Rough figures, taken from calculations and perturbed at random

When N on O's site next to interstitial F in α-quartz SiO2 [P3221] is calculated with approximate HSE06 (remark: N_O–F_i can rearrange into a lower defect; F_i(+1) can rearrange into a lower defect; F_i can rearrange into a lower defect), the E_bind (Fermi energy at the valence band edge, positive = bound) is 2.01 eV.
When the Mo_Ga defect in beta-gallium oxide [C2/m] is calculated with approximate HSE06, the (3+/2+) thermodynamic transition level above the valence band edge is 0.95 eV.
We ran approximate HSE06 on N_i migration in aluminum arsenide (AlAs) (1- charge state) and found that its E_mig for 3D diffusion is 2.1 eV.
When a N_O-F_O pair in m-zirconia is calculated with approximate HSE06, the E_bind (Fermi energy at the conduction band edge, positive = bound) is 0.07 eV.
When a La_Hf-Al_Hf pair in ferroelectric orthorhombic hafnium oxide is calculated with approximate HSE06 (remark: the host may rearrange around Al_Hf–La_Hf(0)), the E_bind (neutral defects, positive = bound) is 2.13 eV.
When a Vac_O-As_Ge pair in tetragonal germanium dioxide is calculated with approximate HSE06, the E_bind (As_Ge^• + Vac_O^× -> (As_Ge–Vac_O)^•, positive = bound) is 1.26 eV.
We ran approximate HSE06 on B on Si's site next to B on Si's site in HfSiO4 [I41/amd] (remark: the host may rearrange around B_Si–B_Si(+1); a lower state of B_Si–B_Si(+1) may be missing) and found that its E_bind (B_Si^× + B_Si^• -> (B_Si–B_Si)^•, positive = bound) is 1.71 eV.
When P on N's site next to Sc on Ga's site in wurtzite GaN [P63mc] is calculated with approximate HSE06 (remark: P_N–Sc_Ga(+6) can rearrange into a lower defect; P_N–Sc_Ga(+6) may not be converged), the E_bind (P_N^• + Sc_Ga^× + 5 h⁺ -> (P_N–Sc_Ga)^••••••, positive = bound) is -0.04 eV.
We ran approximate r2SCAN on Sb migration by the interstitial mechanism in Si3N4 [P63/m] (β-phase, charge +1) and found that its energy barrier for migration along [0 0 1] is 0.42 eV.
When Zr migration by the interstitial mechanism in TiO2 [P42/mnm] (rutile, charge +4) is calculated with approximate r2SCAN (remark: In r2SCAN a form with the displaced host atom further from the guest, or the host further rearranged, lies up to 0.5 eV below the lowest compact form), the energy barrier for migration along [0 0 1] is 1.56 eV.
We ran approximate HSE06 on a Si_Al-F_O pair in rhombohedral perovskite lanthanum aluminate and found that its E_bind (F_O^• + Si_Al^• -> (F_O–Si_Al)^••, positive = bound) is -0.46 eV.
We ran approximate HSE06 on In migration by the interstitial mechanism in SiGe [F-43m] (ordered zinc-blende, charge +1) (remark: In r2SCAN the search met a form with two or more host atoms on other elements' sites, 1.3 eV under the path's top) and found that its E_mig for 3D diffusion is 1.45 eV.
We ran approximate HSE06 on a Li_i-Vac_Ge pair in germanium (Ge) (remark: the atom fills the vacancy) and found that its E_bind (Vac_Ge′′′ + Li_i^• -> (Vac_Ge–Li_i)′′, positive = bound) is 1.2 eV.
We ran approximate r2SCAN on C migration by the vacancy mechanism in BN [P63/mmc] (hexagonal, on N's site, paired with a vacancy of N, charge 0) and found that its E_mig for 3D diffusion is 5.99 eV.
When a B_C-B_C pair in β-silicon carbide is calculated with approximate HSE06, the E_bind (B_C′ + B_C^× -> (B_C–B_C)′, positive = bound) is 0.34 eV.
When a F_i-O_F pair in calcium fluoride (CaF2) [Fm-3m] is calculated with approximate HSE06 (remark: O_F–F_i(-2) is lower with its parts further apart), the (-/2-) thermodynamic transition level below the conduction band edge is 4.87 eV.